Machine-learning estimates, not calculations

crystal, theory, remark, work of separation [J/m²]
P-3m1 TiSe2(0001) on P6/mmm YCu5(10-10), ML-r2SCAN+rVV10, -, 2
La(001) deposited on Ta-terminated ε-TaN-type TaN(0001), ML-r2SCAN+rVV10, "this method has passed no lab check, and failed one on pairs that react", 3.57
rhombohedral AlF₃(112̄0) with a TiSi₂(010) [Fddd] overlayer, ML-r2SCAN+rVV10, this method failed a lab check: work of separation, 0.66
cubic BaNbO₃(100) with a β-W(100) overlayer, ML-r2SCAN+rVV10, -, 2.93
cubic BaO(100) with a C15 ZrW₂(111) overlayer, ML-r2SCAN+rVV10, this method failed a lab check: work of separation, 1.46
monoclinic NbAs₂(001) with a tetragonal Ti₂N(110) overlayer, ML-r2SCAN+rVV10, -, 4.48
cubic GaP(111)B with a fluorite-type PtIn₂(111) overlayer, ML-r2SCAN+rVV10, this method failed a lab check: work of separation, 1.67
cubic Mo₃Ge(100) with a CsCl-type HoHg(100) overlayer, ML-r2SCAN+rVV10, -, 3.42
cubic YSb(100) with a tetragonal Zr₅Te₄(110) overlayer, ML-r2SCAN+rVV10, -, 0.68
Pd(111) deposited on V-terminated SrVO₃(001), ML-r2SCAN+rVV10, "this method has passed no lab check, and failed one on pairs that react", 1.57
orthorhombic Bi₂TeO₅(100) with a tetragonal PaAs₂(001) overlayer, ML-r2SCAN+rVV10, this method failed a lab check: work of separation, 1
hexagonal V₂AlC(0001) with a cubic Fe(110) overlayer, ML-r2SCAN+rVV10, -, 5.49
cubic MgSe₂(100) with a cubic KCl(100) overlayer, ML-r2SCAN+rVV10, -, 0.33
tetragonal Sn(110) with an orthorhombic Pd₃Te₂(110) overlayer, ML-r2SCAN+rVV10, -, 1.74
α-Mg₃Sb₂(101̄1) with a TiSi₂(010) [Fddd] overlayer, ML-r2SCAN+rVV10, this method failed a lab check: work of separation, 1.19
hexagonal Sr(0001) with an orthorhombic Ag₃Sn(001) overlayer, ML-r2SCAN+rVV10, -, 1.64
1T-PtTe₂(0001) with a rock-salt ErAs(100) overlayer, ML-r2SCAN+rVV10, -, 0.6
rock-salt KF(100) with a cubic ZrRh₃(100) overlayer, ML-r2SCAN+rVV10, this method failed a lab check: work of separation, 0.94
tetragonal MoSi₂(110) with a hexagonal Ta₂GaC(0001) overlayer, ML-r2SCAN+rVV10, -, 4.95
cubic FeNi₃(110) with an orthorhombic Zr₂Se(110) overlayer, ML-r2SCAN+rVV10, -, 4.07
I4/mmm In(101) on P4/mcc TaTe4(100), ML-r2SCAN+rVV10, -, 0.58
orthorhombic PtGe(011) with a fcc Au(110) overlayer, ML-r2SCAN+rVV10, -, 2.02
Pna21 ZnCl2(110) on P63/mmc BaAgSb(10-12), ML-r2SCAN+rVV10, -, 0.88
AuCu3-type TmIn₃(111) with an orthorhombic NiGe(011) overlayer, ML-r2SCAN+rVV10, -, 1.98
cubic InAs(100) with a hexagonal Pm(0001) overlayer, ML-r2SCAN+rVV10, this method failed a lab check: work of separation, 2.34
orthorhombic HfSi₂(001) with a fcc Al(100) overlayer, ML-r2SCAN+rVV10, -, 2.35
cubic YZn(111) with a rock-salt TbTe(100) overlayer, ML-r2SCAN+rVV10, -, 1.44
antifluorite Na₂O(110) with a hexagonal TaB₂(101̄1) overlayer, ML-r2SCAN+rVV10, this method failed a lab check: work of separation, 1.18
hexagonal Ru₇B₃(101̄0) with a L10 NbIr(110) overlayer, ML-r2SCAN+rVV10, -, 5.18
P41212 TeO2(100) on Cmc21 Si2N2O(110), ML-r2SCAN+rVV10, -, 1.26
cubic AlAs(100) with a cubic LuMg(100) overlayer, ML-r2SCAN+rVV10, this method failed a lab check: work of separation, 2.99
scheelite-type HfGeO₄(001) with a hexagonal V₂AlC(0001) overlayer, ML-r2SCAN+rVV10, this method failed a lab check: work of separation, 3.31